## Re4GeC [P63/mmc]
ML-r2SCAN results
Drude plasma energy (maximum over directions): 5.41 eV

## tetragonal AlGa5In6 [#136]
ML-r2SCAN results
Drude plasma energy (maximum over directions): 9.00 eV

## Tc2RhSe2 [Ibam]
ML-r2SCAN results
Drude plasma energy (maximum over directions): 3.56 eV

## tetragonal Al2Au2Eu [#129]
ML-r2SCAN results
Drude plasma energy (maximum over directions): 4.45 eV

## orthorhombic O5RhY7 [#63]
ML-r2SCAN results
Drude plasma energy (maximum over directions): 3.11 eV

## monoclinic Ag3K2Rh5Y5 [#5]
ML-r2SCAN results
Drude plasma energy (maximum over directions): 3.00 eV

## orthorhombic B7FeHf3 [#63]
ML-r2SCAN results
Drude plasma energy (maximum over directions): 3.00 eV

## monoclinic B3Co9Ge3Mn [#8]
ML-r2SCAN results
Drude plasma energy (maximum over directions): 2.72 eV